Machine-learning estimates, not calculations

R-3 NaBiO3(0001) on R-3c IrF3(0001)
functional: estimated r2SCAN+rVV10
work of separation: 0.91 J/m²

film of Ag(111) on trigonal boria-structured B$_{2}$O$_{3}$(01$\bar{1}$1)
functional: estimated r2SCAN+rVV10
remark: this method failed a lab check: a work of adhesion's change between two substrates
work of separation: 0.34 J/m²

LaSeF(10$\bar{1}$0) covered by Ag$_{2}$F(10$\bar{1}$0)
functional: estimated r2SCAN+rVV10
remark: this method failed a lab check: work of separation
work of separation: 1.02 J/m²

NiSi(001) covered by AuZn(110)
functional: estimated r2SCAN+rVV10
work of separation: 2.56 J/m²

TlBiS$_{2}$(01$\bar{1}$2) covered by In$_{6}$WO$_{12}$(11$\bar{2}$0)
functional: estimated r2SCAN+rVV10
work of separation: 0.94 J/m²

Fm-3m PaN(100) on R-3c Al2O3(01-12)
functional: estimated r2SCAN+rVV10
remark: this method failed a lab check: work of separation
work of separation: 2.23 J/m²

Fm-3m ScSb(100) on P63/mmc Ti3SiC2(0001)
functional: estimated r2SCAN+rVV10
work of separation: 2.79 J/m²

CdAs$_{2}$(100) covered by SrZn$_{2}$P$_{2}$(0001)
functional: estimated r2SCAN+rVV10
work of separation: 0.65 J/m²

PbS(110) covered by ScAlN$_{2}$(110) [wurtzite (10-10)]
functional: estimated r2SCAN+rVV10
work of separation: 1.09 J/m²

film of Ir(111) on N-terminated antiperovskite-structured Ti$_{3}$AlN(111)
functional: estimated r2SCAN+rVV10
remark: this method has passed no lab check, and failed one on pairs that react
work of separation: 4.33 J/m²

RbLaSe$_{2}$(0001) covered by ZrN(100)
functional: estimated r2SCAN+rVV10
remark: this method failed a lab check: work of separation
work of separation: 0.21 J/m²

TaN(10$\bar{1}$1) (P$\bar{6}$m2) covered by Nb$_{4}$AlC$_{3}$(0001)
functional: estimated r2SCAN+rVV10
work of separation: 4.61 J/m²